Task: estimate the ML-r²SCAN+rVV10 and r²SCAN result for MgCaCd2Se4 [I-42m, #121].
Answer: frequency ω of the strongest infrared-active mode 252 cm^-1